Hf4Os2C (space group Fd-3m, No. 227) by ML-r²SCAN, quasi-harmonic to first order → average linear CTE at 300 K (r2SCAN) 6.2 ×10⁻⁶ K⁻¹